Machine-learning estimates, not calculations

Within surrogate r2SCAN+rVV10, Nb₃Si (110) [P4₂/n] on MgPd (110) [Pm3̄m] is found to have an ideal work of separation of 3.16 J/m^2.